About these data: all values are estimated by a machine-learned model of the named method and are neither calculated nor measured. Some random noise has been added.

The binding energy (neutral pair from neutral constituents, energy released on pairing) obtained with surrogate DFT-HSE06 for a pair made of a P dopant on an O site and Sc at an interstitial site (P<sub>O</sub>–Sc<sub>i</sub>) in o-hafnium(IV) oxide (Pca2<sub>1</sub>, no. 29) is 4.1 eV.
Going by surrogate DFT-HSE06, the stepwise interstitial binding energy for the complex formed when the Ni_i defect joins a cluster of one Ge substituted next to a vacancy in diamond cubic Si (Fd-3m) (remark: all defects neutral) should be 3.7 eV.
Property: segregation energy (dopant energy at the best interface site minus that inside the semiconductor); system: the sulfur interstitial at the interface of a-Hf0.7Ga0.3O1.85 on SiGe3 (001) (remark: an idealized interface; a learned potential made the glass); surrogate DFT-r2SCAN value: about -1.4 eV.
The predicted work of separation for the NiAl (110)/K-terminated KMgF3 (001) interface with 7.4e14 titanium atoms per square centimetre (remark: not checked against measurements), using surrogate DFT-r2SCAN, is 0.6 J m-2.
When interstitial vanadium at the interface that Ge (110) forms with Ag (remark: an idealized interface) is treated with surrogate DFT-r2SCAN, the interface segregation energy (lowest-energy interface site minus semiconductor bulk site) is -1.78 eV.
Within the surrogate DFT-HSE06 approximation, the capture energy (drop in energy on adding one neutral interstitial to the neutral cluster) for a vacant site bordered by three N in substitutional positions in α-germanium with an interstitial vanadium atom attached takes the value 3.9 eV.
Modelling TiN (001) on HfSi (111) with boron impurities at 2.1e14 cm⁻² trapped beneath the film (remark: not checked against measurements) with surrogate DFT-r2SCAN, one finds that the work of separation is about 1.5 J m-2.
At the surrogate DFT-r2SCAN level, the relaxed adhesion energy (work per area to split the interface, minimized over which surface keeps the impurity) for CaF2 (111) coated with Ir (001), with magnesium at 0.33 monolayer coverage at the boundary (remark: not checked against measurements) is 0.7 J m-2.
The value we adopt for the surrogate DFT-r2SCAN segregation energy (dopant energy at the best interface site minus that inside the semiconductor) of zinc on the Si sublattice where a-Hf0.6Mg0.4O1.6 meets Si (100) (remark: an idealized interface; a learned potential made the glass) is 0.0 eV.
For a system consisting of a substitutional Fe impurity at the Ge site paired with a substitutional S impurity at the Si site in zinc-blende Si0.5Ge0.5 (F-43m, cubic, an ordered alloy), the surrogate DFT-HSE06 binding energy of the complex for neutral pair from neutral constituents (positive if bound) is about 2.3 eV.
In the case of the lanthanum–titanium complex (La$_{\mathrm{Al}}$–Ti$_{\mathrm{i}}$) in B3 AlAs, the association energy (positive if bound) for neutral defects from surrogate DFT-HSE06 is 0.73 eV.
Next is tellurium on the Si sublattice at the interface of Si (100) with an overlayer of NiGa (remark: an idealized interface), where surrogate DFT-r2SCAN puts the bulk-to-interface segregation energy at about -1.2 eV.
Based on surrogate DFT-HSE06, the binding energy (positive if they attract) (between neutral defects) for the Hf_{In}–Fᵢ complex in indium phosphide (InP) is estimated at about 2.38 eV.
The table lists the surrogate DFT-HSE06 association energy (neutral defects, isolated defects minus complex) for a P-for-Se substitution next to a Re-for-W substitution in 2H-tungsten diselenide (P6_3/mmc) as 0.61 eV.
As for a cluster of two N and one Zn substituted next to a vacancy in diamond-cubic Ge (remark: all defects neutral), the cumulative binding energy with surrogate DFT-HSE06 comes out at 4.14 eV.
For the relaxed work of separation (impurity left on the energetically preferred surface) for RuAl (110)/VC (110) with 8.3e14 atoms/cm² of boron between film and substrate (remark: not checked against measurements), the surrogate DFT-r2SCAN value is 3.3 J m-2.
If surrogate DFT-HSE06 is used for an interstitial platinum atom complexed with an interstitial zinc atom (Ptᵢ–Znᵢ) in diamond cubic silicon (Fd3̄m, cubic), the resulting binding energy for neutral pair from neutral constituents (positive if bound) is about 0.96 eV.
System: the defect in elemental silicon made by adding an interstitial niobium atom to the vacancy-dopant cluster Bi3V (remark: all defects neutral); functional: surrogate DFT-HSE06; stepwise interstitial binding energy: 1.05 eV.
